Approximate values from a learned model for known or invented materials

an ML model of the study of a defect (r2SCAN+rVV10, against HSE06's band edges, with one trapped carrier's self-interaction removed) predicts that C incorporated on the S sublattice in ZnBe2S3 (space group No. 36) (remark: further charges may be stable) has a defect formation energy E_f (E_F at midgap, most favorable chemical potentials) of 2.81 eV.

ML-r2SCAN with HSE06 band edges gives Co incorporated on the Mg sublattice in wurtz-stannite Cu2MgSiS4 (in the growth that favours it most) (remark: further charges may be stable) a midgap formation energy of 0.16 eV.

ML-r2SCAN+rVV10 with HSE06 band edges predicts that the S self-interstitial in ZrP2S6 (space group No. 84) (in the growth that favours it most) (remark: further charges may be stable) has a midgap formation energy of 0.79 eV.

ML-r2SCAN with HSE06 band edges gives the O self-interstitial in BaTiO3 (space group No. 99) (in the growth that favours it most) (remark: further charges may be stable) a midgap formation energy of 2.89 eV.

an ML model of the study of a defect (r2SCAN+rVV10, against HSE06's band edges, with one trapped carrier's self-interaction removed) gives Zn incorporated on the Si sublattice in RaSi2S5 (space group No. 227) (remark: further charges may be stable) a defect formation energy E_f (E_F at midgap, most favorable chemical potentials) of 1.25 eV.

ML-r2SCAN+rVV10 with HSE06 band edges gives Zn incorporated on the Sn sublattice in Ag2CdSnSe2S2 (space group No. 42) (in the growth that favours it most) (remark: further charges may be stable) a midgap formation energy of 1.74 eV.

ML-r2SCAN+rVV10 with HSE06 band edges gives Sb on Se's site in NaErZnSe3 (space group Cmcm) (in the growth that favours it most) (remark: further charges may be stable) a midgap formation energy of 1.22 eV.

ML-r2SCAN with HSE06 band edges gives the W self-interstitial in Pd2WO6 (space group No. 29) (in the growth that favours it most) (remark: further charges may be stable) a midgap formation energy of 3.98 eV.

an ML model of the study of a defect (r2SCAN, against HSE06's band edges) gives interstitial Ga in ZnBeTe2 (space group Pmn21) (remark: further charges may be stable) a defect formation energy E_f (E_F at midgap, most favorable chemical potentials) of 2.93 eV.

ML-r2SCAN+rVV10 with HSE06 band edges predicts that F on S's site in HfS3 (space group Cmcm) (in the growth that favours it most) (remark: further charges may be stable) has a midgap formation energy of 1.36 eV.

ML-r2SCAN with HSE06 band edges gives Sn incorporated on the In sublattice in Sr2In2O5 (space group No. 46) (in the growth that favours it most) (remark: further charges may be stable) a midgap formation energy of -0.47 eV.

ML-r2SCAN with HSE06 band edges gives Ne at an interstitial site in Li2Mg2(SO4)3 (space group No. 60) (in the growth that favours it most) (remark: further charges may be stable) a midgap formation energy of 2.02 eV.

ML-r2SCAN with HSE06 band edges predicts that C on P's site in LaSiP3 (space group P21/c) (in the growth that favours it most) (remark: further charges may be stable) has a midgap formation energy of 1.99 eV.

an ML model of the study of a defect (r2SCAN+rVV10, against HSE06's band edges) predicts that Al at an interstitial site in Pb2SbI (space group No. 166) (remark: further charges may be stable) has a defect formation energy E_f (E_F at midgap, most favorable chemical potentials) of 2.11 eV.

ML-r2SCAN+rVV10 with HSE06 band edges predicts that a Hg-on-Cd antisite defect in Mg3Cd4HgTe2S6 (space group No. 31) (in the growth that favours it most) (remark: further charges may be stable) has a midgap formation energy of 0.00 eV.

ML-r2SCAN+rVV10 with HSE06 band edges predicts that H at an interstitial site in K2SnOSe2 (space group No. 36) (in the growth that favours it most) (remark: further charges may be stable) has a midgap formation energy of 0.89 eV.